film of MnPd (101) on GaPO4 (0001), lattice match 2
functional: ML-r2SCAN+rVV10 with HSE06 band edges
remark: this method failed a lab check
Schottky barrier Φn: 2.4 eV

film of Pm (0001) on GaP (110)
functional: ML-r2SCAN+rVV10 with HSE06 band edges
remark: this method failed a lab check; 4f levels left out
Schottky barrier Φn: 1.2 eV

film of SrPd5 (10-10) on Cu2CdGeSe4 (001)
functional: ML-r2SCAN+rVV10 with HSE06 band edges
remark: this method failed a lab check
Schottky barrier Φn: 0.2 eV

film of ErSb (100) on ZnAl2O4 (100)
functional: ML-r2SCAN+rVV10 with HSE06 band edges
remark: this method failed a lab check; 4f levels left out
Schottky barrier Φn: 2.0 eV

R-3m B13C2(01-12) on I41/amd TiO2(112)
functional: ML-r2SCAN+rVV10 with HSE06 band edges
remark: this method failed a lab check
Schottky barrier Φn: 0.3 eV

C2/m Ni3Sn4(001) on Pnma PbBr2(100)
functional: ML-r2SCAN+rVV10 with HSE06 band edges
remark: this method failed a lab check
Schottky barrier Φn: 1.2 eV

film of ScB2 (11-20) on Sr2Si (100), lattice match 2
functional: ML-r2SCAN+rVV10 with HSE06 band edges
remark: this method failed a lab check
Schottky barrier Φn: 0.2 eV

film of Mo (110) on Cu2SnS3 (010)
functional: ML-r2SCAN+rVV10 with HSE06 band edges
remark: this method failed a lab check
Schottky barrier Φn: -0.2 eV

film of ZrTe2 (0001) on NiSi3P4 (100)
functional: ML-r2SCAN+rVV10 with HSE06 band edges
remark: this method failed a lab check
Schottky barrier Φn: 0.6 eV

film of SrPd2 (100) on monoclinic Ga2O3 (100)
functional: ML-r2SCAN+rVV10 with HSE06 band edges
remark: this method failed a lab check
Schottky barrier Φn: 0.1 eV

film of PdCoO2 (01-12) on In5Cl9 (01-12)
functional: ML-r2SCAN+rVV10 with HSE06 band edges
remark: this method failed a lab check
Schottky barrier Φn: 1.2 eV

film of V6Si5 (010) on Cs2PtC2 (10-10), lattice match 2
functional: ML-r2SCAN+rVV10 with HSE06 band edges
remark: this method failed a lab check
Schottky barrier Φn: 1.3 eV